Crystal & Space group & Case & Theory & E_surf [J m⁻²] \\
\hline
Ca-In-Al compound Ca2InAl3 & R-3m & (0001) surface plane & ML-r²SCAN+rVV10 & 1.02 \\
strontium zirconium oxide SrZrO3 & Imma & (100) surface plane & ML-r²SCAN+rVV10 & 1.51 \\